Estimates, from a fitted model

For each compound: ML-estimated formation enthalpy [eV per atom]; ML-estimated mean atomic volume [Å³]; ML-estimated highest phonon frequency [cm⁻¹]
monoclinic Pb3SeI3Br (P2_1/m, monoclinic) is -0.65 35.0 146
Yb5C4 is -0.40 17.15 723
Ti2Hf is -0.03 19.28 203
Eu3ClO4 is -3.31 16.18 471
MnS2O6 is -1.63 13.78 1203
Al3Sr is -0.26 22.8 337
orthorhombic SbSeCl (Pnma, orthorhombic) is -0.56 26.9 261
Nb5Al3 is -0.30 17.01 427
Sn3Pd2 is -0.51 20.6 182
Sr0.819Ca0.091Se2 is -1.45 27.8 236
NaInMoO5 is -2.02 13.95 909
Ag2Hf is -0.10 18.25 168
CeC is -0.47 18.91 655
Ta3Ge is -0.24 17.09 205
GaSiTe is -0.36 26.2 439
Ti2Co2Mg is -0.24 14.82 338
Be13Ca is -0.07 9.91 844
tetragonal SnHf2 (I4/mmm, tetragonal) is -0.50 21.5 199
SnMg is -0.20 24.3 188
orthorhombic Rh2Se3 (Pbcn, orthorhombic) is -0.46 17.84 280
Cu0.82Co2.18O4 is -1.19 9.45 670
LiSe is -1.04 19.82 362
NdCo0.85Fe0.15O2.985 is -2.60 11.03 668
WC0.086N0.774 is -0.28 10.73 718
Zn0.38Mn0.62I2 is -0.76 36.4 209
V4Pb is 0.02 15.08 275
Ho4N3 is -1.66 16.74 448
In3ZnNbMgO9 is -2.29 11.89 727
Cs2SiAg14Se10 is -0.35 24.2 359
TiMn is -0.27 14.03 288
Cd2Co is 0.09 18.45 227
YCO3 is -2.79 11.69 1511